Surrogate-model predictions

At the ML-estimated hybrid DFT (HSE06) level, N on O's site next to Ti on Ce's site in ceria (CeO2) in Fm-3m shows a binding energy Eb (neutral defects, energy released on pairing) of 0.52 eV.
According to ML-estimated hybrid DFT (HSE06), As on Ga's site next to interstitial Fe in zinc-blende GaAs in F-43m has a binding energy Eb (As_Ga^• + Fe_i^• ⇌ (As_Ga-Fe_i)^••, energy released on pairing) of 0.07 eV.
According to surrogate hybrid DFT (HSE06), the Sc_B–O_i center in BN in F-43m (remark: shallow levels aren't counted) has a transition level ε(0/2-) measured from the VBM of 4.02 eV.
At the ML-estimated hybrid DFT (HSE06) level, the Be_Al–V_Al center in alpha-Al2O3 in R-3c shows a binding energy Eb (Be_Al′ + V_Al^× ⇌ (Be_Al-V_Al)′, energy released on pairing) of 0.74 eV.
According to surrogate hybrid DFT (HSE06), the As_O–Fe_i center in tetragonal rutile O2Sn has a binding energy Eb (As_O^• + Fe_i^•• ⇌ (As_O-Fe_i)^•••, energy released on pairing) of 0.41 eV.
At the ML-DFT (r2SCAN) level, V_C-mediated Bi_C diffusion in 3C-CSi (singly positive) shows a migration barrier of 6.57 eV.
At the estimated DFT (r2SCAN) level, V_Ca-mediated Si_Ca diffusion in fluorite-type CaF2 (net charge 0) shows a migration barrier of 2 eV.
At the surrogate hybrid DFT (HSE06) level, I on As's site next to Mn on B's site in cubic BAs in F-43m (remark: shallow levels aren't counted) shows a transition level ε(2+/0) measured from the VBM of 1.35 eV.
At the ML-estimated hybrid DFT (HSE06) level, the Be_C–Li_i center in cubic diamond (C) (remark: shallow levels aren't counted) shows a transition level ε(0/-) measured from the VBM of 1.23 eV.
According to estimated DFT (r2SCAN), Co_i diffusion in AlN (doubly positive) has a migration barrier of 1.63 eV.
At the surrogate hybrid DFT (HSE06) level, the P_Hf–Y_Zr center in ordered Hf0.5Zr0.5O2 in Pc (ordered alloy structure) (remark: shallow levels aren't counted) shows a transition level ε(0/2-) measured down from the CBM of 1.13 eV.
According to surrogate DFT (r2SCAN), Fe_i diffusion in MgO (triply positive) has a migration barrier of 0.99 eV.
According to ML-hybrid DFT (HSE06), the Nb_In–Sr_In center in GaInO4Zn in P2/m (ordered alloy structure) has a binding energy Eb (EF = Ev + Eg/2, energy released on pairing) of 0.83 eV.
At the ML-estimated hybrid DFT (HSE06) level, a defect pair of substitutional B on the Zn site and substitutional La on the Zn site in wurtzite zinc monoxide in P63mc shows a binding energy Eb (B_Zn^• + La_Zn^• ⇌ (B_Zn-La_Zn)^••, energy released on pairing) of -0.09 eV.
At the estimated hybrid DFT (HSE06) level, the Ta_Si–Zn_Si center in beta-N4Si3 shows a binding energy Eb (Ta_Si′ + Zn_Si′′ ⇌ (Ta_Si-Zn_Si)′′′, energy released on pairing) of -0.71 eV.
According to surrogate hybrid DFT (HSE06), the Cu_Si–Te_O center in α-quartz O2Si in P3_221 has a binding energy Eb (neutral defects, energy released on pairing) of 5.56 eV.